# Predictions of a model fitted to DFT for possibly hypothetical materials (not calculations)

[ML-r2SCAN+rVV10] wurtz-stannite AgCd2GaS4(010) covered by α-AlAsO4(01-12): shortest nearest-neighbour distance across the interface = 2.1 Å
[ML-r2SCAN+rVV10] tetragonal ZnSnP2(110) covered by cubic TaN(100): shortest nearest-neighbour distance across the interface = 2.5 Å
[ML-r2SCAN+rVV10] P6/mmm VB2(10-11) on Pnma TiSi(210): shortest nearest-neighbour distance across the interface = 2.0 Å
[ML-r2SCAN+rVV10] I4/mmm NbPd3(112) on P212121 ZnO2H2(001): shortest nearest-neighbour distance across the interface = 2.0 Å